# Surrogate-model predictions for known or invented materials (not first-principles results)

With ML-r²SCAN with HSE06 band edges, we obtain for the Hf(i) defect in Ba6HfO8 (space group Fm-3m) (remark: further charges may be stable) a (+/0) defect level above the top of the valence band of 3.84 eV.
With ML-HSE06 hybrid DFT, we obtain for the Cl(O) defect in BaGeTeO6 (space group P312) (remark: further charges may be stable) a (+/0) defect level above the top of the valence band of 3.94 eV.
With ML-DD-RSH-CAM, we obtain for Al on C's site in Mg2C (space group Fm-3m) (remark: further charges may be stable) a (+/0) defect level above the top of the valence band of 0.85 eV.
Calculations on the K(i) defect in K3GaN2 (space group C2/c) with ML-r²SCAN+rVV10 with HSE06 band edges (remark: further charges may be stable) yield a (+/0) defect level above the top of the valence band of 1.96 eV.
With ML-HSE06 hybrid DFT, we obtain for the S(Al) defect in Al2SnS (space group I-42d) (remark: further charges may be stable) a (+/0) defect level above the top of the valence band of 0.27 eV.
Calculations on the N(S) defect in tellurium disulfide (space group R-3m) with ML-DD-RSH-CAM (remark: further charges may be stable) yield a (+/0) defect level above the top of the valence band of 0.28 eV.
With ML-HSE06 hybrid DFT, we obtain for Ge on Zn's site in Cu2ZnGeSe4 (space group I-4) (remark: further charges may be stable) a (+/0) defect level above the top of the valence band of 0.65 eV.
Calculations on the Zn(Ca) defect in dolomite-type CaSn(BO3)2 with ML-DD-RSH-CAM (remark: further charges may be stable) yield a (+/0) defect level above the top of the valence band of 1.95 eV.
With ML-DD-RSH-CAM, we obtain for the V(O) defect in strontium yttrate (space group Pnma) (remark: further charges may be stable) a (+/0) defect level above the top of the valence band of 5.24 eV.
With ML-HSE06 hybrid DFT, we obtain for the Sb(i) defect in NaLi2CeSb2 (space group P-3m1) (remark: further charges may be stable) a (+/0) defect level above the top of the valence band of 0.42 eV.
With ML-HSE06 hybrid DFT, we obtain for the Li(i) defect in elemental phosphorus (space group Cmce) (remark: further charges may be stable) a (+/0) defect level above the top of the valence band of 0.35 eV.
Calculations on the N(O) defect in gallium sesquioxide (space group Pbcn) with ML-HSE06 hybrid DFT (remark: further charges may be stable) yield a (+/0) defect level above the top of the valence band of 1.74 eV.